Task: estimate the ML-r²SCAN result for Rh2ZnGe2 (No. 139).
Answer: direction-averaged coefficient of linear thermal expansion (CLTE) at 300 K 13.0 ppm/°C